Machine-learning estimates, not calculations

Compound, Theory, Remark, Work per unit area to separate the interface into two free surfaces [J m-2]
Pm-3n Nb3Te(100) on R-3m KHoS2(10-14), ML-r2SCAN+rVV10, this method failed a lab check: work of separation, 1.2
Pm3̄m TiRe(100) on P6₃/mmc Lu(0001), ML-r2SCAN+rVV10, -, 4.7
I4/m Nb5Se4(100) on Fm-3m NaF(100), ML-r2SCAN+rVV10, this method failed a lab check: work of separation, 0.1
F4̄3m AlSb(100) on Pm3̄m CsBr(100), ML-r2SCAN+rVV10, -, 0.9
C2/m TaSb2(20-1) on P4/mbm RbAlF4(001), ML-r2SCAN+rVV10, this method failed a lab check: work of separation, 0.2
P6/mmm ZrB2(10-11) on P6/mmm ScB2(10-11), ML-r2SCAN+rVV10, -, 5.9
Immm V₃B₄(110) on P3̄m1 MgI₂(0001), ML-r2SCAN+rVV10, this method failed a lab check: work of separation, 0.3
P6₃/mmc NiSb(0001) on P4₁2₁2 Ti₅Si₄(100), ML-r2SCAN+rVV10, -, 3.8